Ca2AgGeSi2 (Fmmm) was studied in ML-r2SCAN, where its interband ε_2 at 3 eV equals 15.

the copper magnesium selenide CuMgSe2 (P4/mmm) was studied in ML-r2SCAN, where its N(E_F) equals 0.35 per eV per atom.

Within ML-r2SCAN, Ti5MoBi2 intermetallic (I4/mmm) is found to have a reflectance (λ = 650 nm) of 55 %.

La2Al3Cd (Pnma) was studied in ML-r2SCAN, where its mass density equals 5.2 g/cm^3.